{"formula": "NbNi₂TeSe homobilayer", "xc": "ML-r2SCAN+rVV10", "remark": "this method failed a lab check", "work of separation [J/m²]": 0.375}